Machine-learning estimates, not calculations

At the ML-r2SCAN+rVV10 level, P-3m1 Er2O2Se(01-11) on Fm-3m K2S(110) shows a W_sep of 0.44 J m-2.
At the ML-r2SCAN+rVV10 level, hexagonal Mo₂GaC(0001) with a cubic ZrMo₂(111) overlayer shows a W_sep of 6.33 J m-2.
According to ML-r2SCAN+rVV10, Im-3m Na(100) on P63mc CdS(10-10) (remark: this method failed a lab check: work of separation) has a W_sep of 0.98 J m-2.
According to ML-r2SCAN+rVV10, Pnma MoGe2(101) on Fm-3m LiCl(100) (remark: this method failed a lab check: work of separation) has a W_sep of 0.61 J m-2.
At the ML-r2SCAN+rVV10 level, rhombohedral NaN₃(011̄2) with a trigonal Sb₂Te(0001) overlayer (remark: this method failed a lab check: work of separation) shows a W_sep of 0.23 J m-2.
At the ML-r2SCAN+rVV10 level, cubic Cs(110) with a cubic Au(100) overlayer shows a W_sep of 1.19 J m-2.
According to ML-r2SCAN+rVV10, SiC(111)B [F4̄3m] with a tetragonal RbAlF₄(100) overlayer has a W_sep of 1.07 J m-2.
At the ML-r2SCAN+rVV10 level, trigonal MgCl₂(0001) with an orthorhombic WTe₂(001) overlayer (remark: this method failed a lab check: work of separation) shows a W_sep of 0.2 J m-2.